Rough figures, taken from calculations and perturbed at random

- wurtzite AlN (P63mc), C on N's site next to a vacancy of Al: approximate HSE06 hybrid DFT (remark: C_N–v_Al(+3) can rearrange into a lower defect; C_N–v_Al(+3) may not be converged; C_N–v_Al(+2) can rearrange into a lower defect; C_N–v_Al(+2) may not be converged; C_N–v_Al can rearrange into a lower defect) (+2/+3) CTL below the CBM 4.62 eV